Neural-network predictions for materials that may not exist (not first-principles results):

Crystal, Symmetry, Functional, Shear modulus G [GPa]
PrZrNi, #1, ML-DFT (r2SCAN), 23
Li₂B₂Se₅, #63, ML-r2SCAN+rVV10, 9
LuCoC, P4/mmm, ML-DFT (r2SCAN), 79
ZnSc₃O₅, #63, ML-DFT (r2SCAN), 76
Nb₄CuRh₂, #166, ML-DFT (r2SCAN), 63
Ru2Ga11, I-43m, ML-DFT (r2SCAN), 50
Sc₃InH₄O₈, #14, ML-r2SCAN+rVV10, 54
Ce2N2Te, Immm, ML-DFT (r2SCAN), 34
Ba₃AgSn₄, #59, ML-DFT (r2SCAN), 19
Y₂ReAl₃, #194, ML-r2SCAN+rVV10, 72
Y₂Ni₃Ta, #166, ML-DFT (r2SCAN), 47
Sc₇RhCl₁₂, #59, ML-DFT (r2SCAN), 16
Gd₄Ga₂N, #139, ML-r2SCAN+rVV10, 37
MgBe25Te26, P3, ML-DFT (r2SCAN), 39
LaNiAs₂, #62, ML-DFT (r2SCAN), 47
BaSrLi₂Ni₄, #62, ML-DFT (r2SCAN), 19
Mg₆Rh, #63, ML-DFT (r2SCAN), 28
RbPbIBr₂, #127, ML-r2SCAN+rVV10, 8
Ba₃Ni₂O₅, #17, ML-r2SCAN+U, 36
ScHfAs2, R-3m, ML-DFT (r2SCAN), 71
Fr2Au, Cmcm, ML-r2SCAN+rVV10, 4.3
Sr₈Mn₂V₂Te₇As₅, #12, ML-r2SCAN+rVV10, 23
HoNi₉In₂, #127, ML-DFT (r2SCAN), 69
In₃Fe₆B₃Te₅, #127, ML-r2SCAN+rVV10, 27
Hf₆Ni₁₆Ge₇, #225, ML-DFT (r2SCAN), 97
FIrLiGa, I-4m2, ML-DFT (r2SCAN), 43
ScHfN2, P-3m1, ML-DFT (r2SCAN), 171
Ca₂AgZn, #38, ML-DFT (r2SCAN), 15
La₂Dy₂Mg₂InMn, #115, ML-DFT (r2SCAN), 26
Ba₃ZnTa₂O₉ (barium zinc tantalum oxide), #164, ML-DFT (r2SCAN), 79
Mg₂Sn₂Sb₃P, #5, ML-r2SCAN+rVV10, 20
Mg9Sc2Nb3Sn12, I4/mmm, ML-DFT (r2SCAN), 38